Crystal & Space group & System & Method & Remark & Result \\
\hline
monolayer HfS$_{2}$ on a RuAl(110) electrode & - & - & ML-r²SCAN+rVV10 & - & unrelaxed work of separation W$_{sep}$ 1.61 J/m² \\
amorphous Zr$_{0.85}$Sr$_{0.15}$O$_{1.39}$N$_{0.31}$ & - & - & ML-r²SCAN+rVV10 & a learned potential made the glass & energy of formation -3.24 eV atom⁻¹ \\
Ta$_{4}$V$_{6}$Ga$_{2}$Mo$_{9}$O$_{3}$ & #85 & - & ML-r²SCAN & - & shear modulus G 109 GPa \\
YScMg$_{4}$Zn$_{2}$ & #166 & - & ML-r²SCAN & - & predicted band gap 0.00 eV \\
β-Al0.25In0.25Ga1.5O3/β-Al0.5Ga1.5O3 on β-AlGaO3(−201) & - & - & an ML model of a dielectric-dependent hybrid + spin-orbit coupling & this method failed a lab check & conduction band lineup (β-Al$_{0.5}$Ga$_{1.5}$O$_{3}$ measured from β-Al$_{0.25}$In$_{0.25}$Ga$_{1.5}$O$_{3}$) 0.31 eV \\
Ni$_{3}$CdB & #221 & - & ML-r²SCAN, quasi-harmonic to first order & - & direction-averaged linear expansion coefficient α$_{L}$(300 K) computed with the r2SCAN functional 12.3 ppm/K \\
P63/mmc Ti(0001) on Fm-3m LaP(100) & - & - & ML-r²SCAN+rVV10 & this method failed a lab check & work per unit area to separate the interface into two free surfaces 2.47 J/m² \\
Ca4Te3S & P-4m2 & - & ML-r²SCAN & - & electronic contribution to the dielectric constant from r2SCAN 3.98 \\
CaMg$_{9}$Au$_{3}$ & #12 & - & ML-r²SCAN & - & predicted band gap 0.00 eV \\
C$_{4}$H$_{8}$ErNO$_{8}$ & #4 & - & ML-r²SCAN+rVV10 & - & hole effective mass m$_{p}$* 7.4 m0 \\
non-crystalline Hf-Ti-O (cation ratio Hf:Ti = 83:17) & - & - & ML-r²SCAN & a learned potential made the glass & dielectric constant κ (static) 20.6 \\
Ti11VIr7Au11 & P-62m & - & ML-r²SCAN & - & shear modulus G 64 GPa \\
K$_{4}$PuO$_{4}$(OH)$_{3}$·2H$_{2}$O & #2 & neutral potassium vacancy, K-rich growth conditions & ML-r²SCAN & - & formation energy 4.93 eV \\
(0 1 1)-oriented Ag$_{2}$HgSiTe$_{2}$Se$_{2}$ surface & #42 & from the bulk band edges & ML-HSE06 & - & E$_{vac}$ − E$_{VBM}$ 5.41 eV \\
F$\bar{4}$3m ZnS(110) on a F$\bar{4}$3m ScAuSn(110) substrate & - & - & ML-r²SCAN+rVV10 with HSE06 band edges & - & valence band lineup (ZnS measured from ScAuSn) -2.28 eV \\
ordered Ga$_{0.75}$Al$_{0.25}$N & #8 & substitutional magnesium on the gallium site & an ML model of the study of a defect (r²SCAN, against HSE06's band edges) & further charges may be stable & ΔE$_{f}$ of the defect at midgap under optimal growth conditions for its formation 0.70 eV \\